Estimated by a model fitted to DFT

{"formula": "α-quartz SiO2", "case": "1NN complex of an extra F atom between lattice sites with a single Si atom replacing O", "xc": "surrogate HSE06", "remark": "shallow levels aren't counted", "(+3/+2) level measured from the valence band maximum [eV]": 1.19}
{"formula": "diamond cubic Si", "sg": "Fd-3m", "case": "vacancy of Si next to interstitial vanadium (V, which isn't a vacancy)", "xc": "ML-estimated hybrid DFT (HSE06)", "complex binding energy for Fermi level in the middle of the gap (> 0 is attractive) [eV]": 2.65}
{"formula": "monoclinic HfO2", "sg": "P21/c", "case": "first-neighbour pair formed by the O vacancy and Mn on the Hf sublattice", "xc": "ML-predicted HSE06", "remark": "shallow levels aren't counted", "transition level for -2/-3 relative to the VBM [eV]": 5.05}
{"formula": "zinc-blende GaAs", "case": "nearest-neighbor pair of a Zn_Ga substitution and substitutional Sb on the Ga sublattice", "xc": "surrogate HSE06", "binding energy (positive if they attract) (Sb_Ga(+2) + Zn_Ga(-1) → Sb_Ga–Zn_Ga(+1)) [eV]": 0.56}
{"formula": "bixbyite Y2O3", "case": "Li_i interstitial beside Ge on the Y site", "xc": "surrogate HSE06", "binding energy (positive if they attract) (Ge_Y(-3) + Li_i(+1) → Ge_Y–Li_i(-2)) [eV]": 1.71}
{"formula": "zinc-blende GaP", "sg": "F-43m", "case": "Be on Ga's site next to interstitial P", "xc": "estimated HSE06", "remark": "shallow levels aren't counted", "(+2/+1) level measured from the valence band maximum [eV]": 0.04}
{"formula": "zinc-blende InP", "sg": "F-43m", "case": "Re on In's site next to a vacancy of In", "xc": "ML-HSE06", "remark": "shallow levels aren't counted", "0/-1 ionization level above the VBM [eV]": 0.48}
{"formula": "3C-SiC", "sg": "F-43m", "case": "Al substituting for Si immediately neighbouring one Mn atom in place of a host C atom", "xc": "ML-HSE06", "pair binding energy (Al_Si(-1) + Mn_C(0) → Al_Si–Mn_C(-1)) [eV]": 0.26}
{"formula": "ZrSiO4", "sg": "I41/amd", "case": "nearest-neighbour pair of Sn substituting for Zr and Hf substituting for Si", "xc": "ML-HSE06", "binding energy (positive if they attract) (Hf_Si(0) + Sn_Zr(+1) → Hf_Si–Sn_Zr(+1)) [eV]": 0.27}
{"formula": "wurtzite GaN", "case": "nearest-neighbor pair of a N interstitial and a Be_Ga substitution", "xc": "estimated HSE06", "remark": "shallow levels aren't counted", "+2/+1 level, VBM-referenced [eV]": 0.87}
{"formula": "B4 ZnO", "case": "1NN complex of Ni substituting for Zn with O occupying one Zn site", "xc": "estimated HSE06", "binding energy (positive if they attract) (between neutral defects) [eV]": 0.58}
{"formula": "wurtzite AlN", "sg": "P63mc", "case": "As on Al's site next to interstitial vanadium (V, which isn't a vacancy)", "xc": "ML-HSE06", "remark": "shallow levels aren't counted", "(4+/5+) level relative to the valence band maximum [eV]": 0.61}
{"formula": "beta-Ga2O3", "sg": "C2/m", "case": "complex of an yttrium atom occupying a gallium site and zinc replacing a gallium atom", "xc": "surrogate HSE06", "binding energy (positive if they attract) (Fermi level at mid-gap) [eV]": 0.07}
{"formula": "rutile SnO2", "sg": "P42/mnm", "case": "As at a site normally held by O in the first coordination shell of the N-on-O substitution", "xc": "ML-predicted HSE06", "binding energy (positive if they attract) (As_O(0) + N_O(0) → As_O–N_O(0)) [eV]": 0.97}
{"formula": "diamond-cubic Ge", "case": "N atom occupying a Ge site paired with a F interstitial", "xc": "estimated HSE06", "equilibrium binding energy at the conduction band's bottom [eV]": 0.31}
{"formula": "Si3N4", "sg": "P63/m", "case": "B_i in the +3 charge state, β-phase", "xc": "surrogate HSE06", "energy barrier for diffusion (excluding formation) [eV]": 0.66}
{"formula": "theta-Al2O3", "sg": "C2/m", "case": "nearest-neighbour configuration of the Cr_i defect and substitutional C on the O site", "xc": "ML-estimated HSE06", "binding energy associated with C_O(0) + Cr_i(+2) → C_O–Cr_i(+2) [eV]": 1.72}
{"formula": "cubic BAs", "sg": "F-43m", "case": "Ni_B substitution paired with a Li_i interstitial", "xc": "ML-HSE06", "charge-conserving binding energy for Ni_B(-1) + Li_i(+1) → Ni_B–Li_i(0) [eV]": 0.82}
{"formula": "zinc-blende AlAs", "case": "P on As's site next to a vacancy of As", "xc": "estimated HSE06", "fixed-charge binding energy (q = +3) [eV]": 0.03}
{"formula": "zinc-blende CdTe", "sg": "F-43m", "case": "nearest-neighbor pair of W in place of one Cd atom and Si at a Cd site", "xc": "ML-estimated HSE06", "remark": "shallow levels aren't counted", "(+4/+3) level measured from the valence band maximum [eV]": 0.11}
{"formula": "BeO", "sg": "P63mc", "case": "Ta_Be + V_Be complex carrying total charge -2, wurtzite", "xc": "ML-predicted r2SCAN", "kinetic barrier to long-range diffusion [eV]": 2.44}
{"formula": "HfZrO4", "sg": "Pc", "case": "Li_Hf-Mg_Zr pair, an ordered alloy", "xc": "ML-predicted HSE06", "neutral binding energy [eV]": 1.5}
{"formula": "monoclinic ZrO2", "sg": "P21/c", "case": "one Na atom in place of a host Zr atom immediately neighbouring an extra K atom between lattice sites", "xc": "surrogate HSE06", "complex binding energy with E_F at mid-gap [eV]": 1.29}
{"formula": "cubic BN", "case": "V_B vacancy next to an extra, interstitial Ni atom", "xc": "ML-HSE06", "remark": "shallow levels aren't counted", "transition level above valence band (+1/0) [eV]": 1}